Output of a DFT surrogate for real and hypothetical materials.

ML-r2SCAN+rVV10 predicts that a-SiO$_{2}$–MgO (58 mol% SiO$_{2}$, 42 mol% MgO) (remark: a learned potential made the glass) has a formation energy relative to the pure elements of -2.98 eV atom⁻¹.
ML-r2SCAN with hybrid band edges predicts that a-Sn$_{0.6}$Al$_{0.4}$O$_{1.8}$/Ge (remark: a learned potential made the glass; this method failed a lab check) has a conduction-edge offset (Sn$_{0.6}$Al$_{0.4}$O$_{1.8}$ relative to Ge) of 0.04 eV.
ML-r2SCAN+U gives rhombohedral Ca$_{2}$La$_{2}$CoW$_{2}$O$_{12}$ (space group R$\bar{3}$m) a m$_{h}$* of 4.5 m₀.
ML-r2SCAN+rVV10 gives Ni(001) on Mo$_{5}$Si$_{3}$(101) (W5Si3 type) (remark: this method failed a lab check) an ideal work of separation (W$_{sep}$) of 4.63 J/m^2.
ML-DFT-r2SCAN predicts that neutral V$_{\mathrm{Mo}}$ in cubic Ti$_{2}$MoCu (space group Fm$\bar{3}$m) (Mo-rich growth conditions) has an E$_{f}$ of 2.19 eV.
ML-DFT-r2SCAN gives monoclinic Ta$_{2}$S$_{3}$(SeS$_{3}$)$_{2}$ (space group C2/m) a high-frequency dielectric constant ε$_{∞}$ of 9.2.
ML-r2SCAN+rVV10 with HSE06 band edges gives Pm-3m CuAu3(110) on P-43m Cu3TaSe4(100) (remark: this method failed a lab check) an electron barrier height of 0.88 eV.
ML-DFT-r2SCAN predicts that the a-ZrO$_{2}$–Ru$_{3}$Al interface (remark: a learned potential made the glass) has an unrelaxed interfacial separation energy per unit area of 2.34 J/m^2.
ML-DFT-r2SCAN gives tetragonal YZn$_{8}$ (space group I4/mmm) an estimated energy gap of 0.00 eV.
ML-DFT-r2SCAN predicts that cubic Dy$_{4}$PbSb$_{3}$ (space group Pm$\bar{3}$m) (remark: 4f levels left out) has an estimated energy gap of 0.00 eV.
an ML model of a learned potential predicts that a-Te$_{43}$Si$_{19}$As$_{15}$S$_{14}$Ga$_{9}$ has a mass per unit volume of 4.21 g cm⁻³.
ML-DFT-PBEsol predicts that monoclinic Sc$_{6}$Pb$_{2}$O$_{2}$N (space group C2/m) has a resistivity ρ at 300 K of 52 μΩ·cm.
ML-DFT-r2SCAN gives the (101) facet of triclinic BaSrCr$_{2}$O$_{8}$ (space group P1) an ionization potential of 6.64 eV.
ML-r2SCAN+rVV10 with HSE06 band edges predicts that α-W(110)/zinc-blende BeTe(110) (remark: this method failed a lab check) has an electron barrier height of 1.01 eV.
ML-DFT-r2SCAN predicts that Cs2NaAlH6 (space group R-3m) has a m$_{h}$* of 1.51 m₀.
ML-r2SCAN+rVV10 gives tetragonal Hg$_{2}$CdMgS$_{4}$ (space group I$\bar{4}$) (temperature: 300) an average lattice thermal conductivity κ$_{L}$ at room temperature without isotope scattering (Boltzmann transport equation, r2SCAN) of 0.73 W m-1 K-1.